Estimates, from a fitted model

Columns: ML-estimated formation enthalpy [eV/at.]; ML-estimated polycrystalline bulk modulus [gigapascals]; ML-estimated Debye temperature θ_D [K]
Sb8S9 (R-3m, No. 166) | -0.27 35.2 216
CuRu | 0.17 210 392
Fe2H18Se3O21 | -1.04 29.7 344
Br2O5 | 0.03 17.1 222
NdSCl | -2.54 67 282
CI2 | 0.46 12.0 119
K2SbO4 | -1.80 45.6 304
Bi1.82Ta0.1Ru2O6.88 (Fd-3m, No. 227) | -1.28 182 395
Cd2Ge | 0.01 59 231
ZnTe3Cl8 | -0.76 17.3 157
Yb3ClS4 | -2.27 66 254
Er3F21Ir2Rb4 | -3.17 32.9 229
GaN0.98O0.02 | -0.75 202 626
ScBr3 | -1.99 15.5 165
Ag0.35La0.55Cl0.4I1.6 (Fd-3m, No. 227) | -1.58 25.5 135
Mn2.4Zn0.6N1.95 | -0.46 133 481
ZrN0.819O0.091 | -1.98 220 520
NiO13W6 | -1.93 247 434
Nd2S2Se | -2.41 71 272
Ca5Ta3Ni2N8 | -1.21 147 418
Ba2CuO3 | -2.25 95 334
ScBiTe3 | -0.74 36.0 181
SmEuO3 (Pnma, No. 62) | -3.63 142 382
Na2TiCl6 | -1.93 16.0 211